Output of a DFT surrogate for materials that may not exist (not first-principles results)

Task: estimate the ML-r2SCAN+rVV10 result for LiTi8S16 [P-3m1].
Answer: free-carrier plasma frequency 1.90 eV

Q: What does ML-r²SCAN give for Mn2Pt5Ga [Ima2]?
A: The free-carrier plasma frequency is 3.43 eV.

Q: What does ML-r²SCAN give for LaMg5 [P6/mmm]?
A: The free-carrier plasma frequency is 3.56 eV.

Q: What does ML-r²SCAN give for LaYV4 [P4mm]?
A: The free-carrier plasma frequency is 2.25 eV.

Task: estimate the ML-r²SCAN result for MnAu4Al5 [C222].
Answer: free-carrier plasma frequency 4.59 eV

Task: estimate the ML-r²SCAN result for Mg32Pt16AlSn15 [Fmm2].
Answer: free-carrier plasma frequency 3.17 eV

Task: estimate the ML-r²SCAN result for Pd5Sn5Ag2 [C2/m].
Answer: unscreened plasma frequency ωp from the r²SCAN functional 5.12 eV

Q: What does ML-r²SCAN give for Pd2GaAl4 [R-3m]?
A: The free-carrier plasma frequency is 6.95 eV.

Task: estimate the ML-r²SCAN result for MnFeCoAl [F-43m].
Answer: free-carrier plasma frequency 2.62 eV

Q: What does ML-r²SCAN give for Hf5RhAg4 [P4/mmm]?
A: The free-carrier plasma frequency is 4.04 eV.

Task: estimate the ML-r²SCAN result for La3Si7Al4 [C2/m].
Answer: free-carrier plasma frequency 3.48 eV

Q: What does ML-r²SCAN give for NbBeSi [P63/mmc]?
A: The free-carrier plasma frequency is 5.28 eV.